# Neural-network predictions for materials that may not exist

[ML-r²SCAN] Ir4Mg2RuY2Zn3 in Pm, No. 6: E_form = -0.48 eV per atom
[ML-r²SCAN] GeHfO6Zn2 in R3, No. 146, Hf_Ge + Ge_Hf antisite pair, charge: 0: formation energy of a close antisite pair = -0.05 eV
[ML-HSE06+SOC] Ga0.8125In0.1875P/In0.25Al0.75As0.9375P0.0625 heterojunction on GaAs(001) (remark: this method failed a lab check): conduction band offset of In0.25Al0.75As0.9375P0.0625 with respect to In0.1875Ga0.8125P = -0.02 eV
[ML-r2SCAN+rVV10] RuAl (110) on top of NaTaO3 (010) (remark: this method failed a lab check): reversible work per unit area to separate the interface into two free surfaces = 0.69 J/m2
[ML-r2SCAN+U] Ca5ClO12Ta3 in P63, No. 173: E_form = -3.32 eV per atom
[ML-r2SCAN+rVV10 with HSE06 band edges] MnTe (11-20) deposited on rhombohedral MoS2 (0001), fit 2: valence band offset of MnTe with respect to MoS2 = 0.61 eV
[ML-r2SCAN+rVV10] a-Ge0.55Se0.38S0.07 (remark: a learned potential made the glass): E-modulus = 37.0 GPa
[ML-HSE06+SOC] AlAs/Al0.75In0.25N heterojunction on Al0.9375Ga0.0625N(0001) (remark: this method failed a lab check): conduction band offset of In0.25Al0.75N with respect to AlAs = -0.10 eV
[ML-r2SCAN+rVV10] CdGa4Sb4Se in Pmn21: conduction-band effective mass = 0.056 m_e
[ML-r2SCAN+U] F7GaMnRb2 in I4/m, No. 87: E_form = -3.06 eV per atom
[ML-r²SCAN] NS3Se4Y8 in R-3m, No. 166: shear modulus G = 55 GPa
[ML-r2SCAN+rVV10] a-Si0.15Se0.46S0.39 (remark: a learned potential made the glass): energy of formation ΔEf = -0.17 eV per atom
[ML-HSE06+SOC] Ga0.5In0.5P/Zn0.875Mg0.125S0.375Se0.5Te0.125 heterojunction on AlP0.75Sb0.25(001) (remark: this method failed a lab check): valence band offset of In0.5Ga0.5P with respect to Zn0.875Mg0.125S0.375Se0.5Te0.125 = 0.37 eV
[ML-r2SCAN, quasi-harmonic to first order] YZr3Ir4 in C2/m: r²SCAN orientation-averaged coefficient of linear thermal expansion at room temperature = 7.6 ppm/°C
[ML-r2SCAN+rVV10] SnHCl3 in P21/c (remark: without LO-TO splitting): maximum zone-center phonon frequency (no LO-TO splitting) = 2172 cm⁻¹
[ML-r2SCAN+rVV10] P63/mmc K3P(10-10) on C2/m NbSb2(10-1) (remark: this method failed a lab check): work per unit area to separate the interface into two free surfaces = 0.72 J/m2
[an ML model of a dielectric-dependent hybrid+SOC] SrGe0.5Sn0.5O3/SrTiO3 heterojunction on CaHf0.75Ti0.25O3(001) (remark: this method failed a lab check): conduction band offset of SrTiO3 with respect to SrSn0.5Ge0.5O3 = 0.52 eV
[ML-r2SCAN+rVV10, quasi-harmonic to first order] SrCaZnAs2 in Cmc21: r²SCAN orientation-averaged coefficient of linear thermal expansion at room temperature = 14.0 ppm/°C
[ML-r²SCAN] CdHg3Mg8S15Sc2 in P1, No. 1, (1 1 1) slab: surface energy = 0.58 J/m2
[ML-HSE06] As2LiMgO7Rb in Pna21, No. 33: predicted energy gap = 5.64 eV
[ML-r2SCAN with HSE06 band edges] magnesium metavanadate in Pbcn, No. 60, Mg-site K, at the allowed chemical potentials that minimize its formation energy (remark: further charges may be stable): formation energy ΔEf with the Fermi level at the center of the bandgap = 3.79 eV
[ML-r²SCAN] Ge2RhTi3 in R-3m, (11-23) surface: work function Φ = 4.22 eV
[ML-r2SCAN+rVV10 with HSE06 band edges] Al (110)/ZnAl2O4 (100) interface (remark: this method failed a lab check): electron injection barrier = 2.07 eV
[ML-r2SCAN+rVV10 with HSE06 band edges] AlB2-type YSi2 (11-20)/AlF3 (01-12) interface (remark: this method failed a lab check): electron injection barrier = 1.98 eV
[ML-r²SCAN] crystalline TiRu on a ZrO2 substrate (remark: a learned potential made the glass; this method failed a lab check): EWF = 3.84 eV
[ML-PBEsol] Al2NTe in P63/mmc, No. 194, (10-10) slab: surface energy = 0.42 J/m2
[ML-r²SCAN] O9Sr3Ti2Zr in P-3m1, No. 164: hole eff. mass = 1.99 m_e
[ML-r2SCAN+rVV10 with HSE06 band edges] YB2 (11-20)/PbSe (100) interface (remark: this method failed a lab check): electron injection barrier = -0.23 eV
[ML-r2SCAN+rVV10 with HSE06 band edges] BaMoO4 (001) deposited on BaSnO3 (110): valence band offset of BaMoO4 with respect to BaSnO3 = -0.77 eV
[ML-r2SCAN+rVV10] MgN2P2S4Sr in Pm, No. 6, (1 1 -1) slab: VBM depth below vacuum = 5.90 eV
[ML-r2SCAN+rVV10] AgLaS3Sr in C2/m, No. 12, 300 K: lattice thermal conductivity without isotope scattering = 1.30 W/m·K
[ML-r²SCAN] Ba4PdPt12 in Im-3m, No. 229: plasma energy = 3.34 eV